orthorhombic Pd₆Ba₅Ca [#71]
functional: ML-r2SCAN
estimated VBM–CBM gap: 0.0 eV